Machine-learning estimates, not calculations

formula	method	work of separation (WoS) [J/m²]
GaBO₃(101̄1) [R3̄c]/BeF₂(101̄0) [P3₁21] interface	ML-r2SCAN+rVV10	1.03